Surrogate-model predictions

## tetragonal rutile SnO2, Si substituting for Sn beside Al at a Sn site
surrogate HSE06 results
binding energy (Fermi level at the conduction band's bottom): 0.07 eV

## 4H-SiC (space group P63mc), Hf on Si's site next to interstitial Fe
estimated HSE06 results
binding energy (positive if they attract) (Hf_Si(0) + Fe_i(0) → Hf_Si–Fe_i(0)): 0.43 eV

## tungstenite (WS2) (space group P63/mmc), B-on-W substitution directly beside one I atom in place of a host S atom
ML-HSE06 results
association energy for B_W(-3) + I_S(+1) → B_W–I_S(-2): 1.93 eV

## wurtzite ZnO (space group P63mc), Cu occupying one Zn site as a nearest neighbour of one C atom in place of a host O atom
ML-estimated HSE06 results
stabilization energy of the pair in C_O(+1) + Cu_Zn(0) → C_O–Cu_Zn(+1): 1.18 eV

## monoclinic ZrO2, W_Zr substitutional defect and the C_O substitutional defect on neighbouring sites
ML-HSE06 results
complex binding energy for total charge -2: 0.54 eV

## MgO (space group Fm-3m), nearest-neighbor pair of a F interstitial and Mn at a Mg site
ML-predicted HSE06 results
binding energy with the Fermi level at the conduction band's bottom: -0.03 eV

## HfSiO4 (space group I41/amd), Y in place of one Si atom paired with a V_O vacancy
ML-HSE06 results
binding energy for E_F pinned at the valence band's top: 1.4 eV

## zinc-blende GaSb (space group F-43m), 1NN complex of the Sn-on-Ga substitution with In at a site normally held by Ga
ML-estimated HSE06 results
association energy for In_Ga(0) + Sn_Ga(+1) → In_Ga–Sn_Ga(+1): -0.02 eV

## cubic BAs, empty B lattice site and the Ga_B substitutional defect side by side
ML-estimated HSE06 results
binding energy, neutral complex from neutral partners: 0.42 eV

## cubic Y2O3, Sc on Y's site next to interstitial Cl
ML-estimated HSE06 results
energy released by the reaction Sc_Y(0) + Cl_i(-1) → Sc_Y–Cl_i(-1): 0.33 eV

## InGaZnO4 (space group P2/m), Y at a site normally held by Zn directly beside K at a site normally held by In, an ordered alloy
ML-predicted HSE06 results
stabilization energy of the pair in K_In(0) + Y_Zn(+1) → K_In–Y_Zn(+1): 0.21 eV

## bixbyite In2O3 (space group Ia-3), S on O's site next to interstitial K
estimated HSE06 results
binding energy for all-neutral constituents: 0.05 eV